Rough figures, taken from calculations and perturbed at random

As on Si's site next to Pt on Si's site in diamond cubic Si (space group Fd-3m) was studied in approximate HSE, where its donor level (+/0) below Ec equals 0.08 eV.
A pair made of a substitutional Zn impurity at the Sn site and a substitutional Zn impurity at the Sn site in tetragonal rutile SnO2 was studied in approximate HSE (remark: the host may rearrange around Zn_Sn–Zn_Sn(0); the host may rearrange around Zn_Sn–Zn_Sn(-1)), where its acceptor level (0/-) below Ec equals 1.7 eV.
A pair made of a substitutional B impurity at the Si site and a substitutional Al impurity at the Si site in 4H-SiC (space group P6_3mc) was studied in approximate HSE, where its acceptor level (0/-) below Ec equals 2.76 eV.
N on O's site next to Si on Al's site in rhombohedral LaAlO3 (space group R-3c) was studied in approximate HSE (remark: N_O–Si_Al(+5) may not be converged), where its transition level (5+/4+) below Ec equals 4.99 eV.